Calculated results with some random noise added

[approximate HSE] diamond (carbon), S(C)-Mg(C): transition level ε(+1/+2) measured from the VBM = 0.17 eV
[approximate HSE] α-alumina (space group R-3c, #167), Ga(Al)-C(Al): transition level ε(+1/+2) measured from the VBM = 0.44 eV
[approximate HSE] 4H-silicon carbide, Cl(C)-As(Si): acceptor ionization energy (-1/0) = 2.99 eV
[approximate HSE] ordered Hf0.5Zr0.5O2 (space group Pc, #7), v(O)-v(Hf), ordered alloy (remark: the host may rearrange around v_Hf–v_O(+2); a lower state of v_Hf–v_O(+2) may be missing; the host may rearrange around v_Hf–v_O(+1)): transition level ε(+1/+2) measured from the VBM = 0.62 eV
[approximate HSE] m-hafnium oxide, v(O)-Ba(Hf): acceptor ionization energy (-1/0) = 4.79 eV
[approximate HSE] alpha-quartz silica (space group P3221, #154), F(O)-F(O): transition level ε(-2/0) measured from the VBM = 6.92 eV
[approximate HSE] wurtzite GaN (space group P63mc), Cd on Ga's site next to Cd on Ga's site: transition level ε(0/+1) measured from the VBM = 0.52 eV
[approximate HSE] h-boron nitride (space group P63/mmc, #194), C(N)-C(B): acceptor ionization energy (-1/0) = 5.46 eV